Estimates, from a fitted model

# ML-estimated bulk modulus [GPa]; ML-estimated volume per atom [Å³/atom]
CaNb2CO8 = 100 12.03
Li3TaO8 = 63 10.12
Ge2Bi2S5 = 42 23.7
Ti3.5V3.5O13 = 160 10.88
Ni5As4Rh6O20 = 170 10.91
CuLiSe = 57 16.35
In4Te3S3 = 25 30.7
YAl4P12 = 76 18.51
YYbI = 31 33.2
ZrCr4P2 [P4_2/mnm] = 150 13.14
Sn15Os3B14 = 140 15.55
LaCo4Sb12 = 90 22.6
IrNi2 = 250 12.08
Sc10Se3 = 71 21.7
Rb0.2Li0.8F = 46 11.74
Fe3.02NiCo0.06As0.03P1.89 [Pnma] = 170 11.50
Be3Al1.9Cr0.1Si6O18 = 170 11.79
Al0.85Ga0.15F3 = 42 10.95
Mn0.9Co0.1Si = 170 11.95
Fe2Ge5 = 120 15.03
GdPd3Si0.035B0.315 = 150 16.34
Cs4SnBr6 = 11 42.2
Ru0.105Fe0.945Te = 35 21.2
H7WC2N4ClO4 = 16 11.27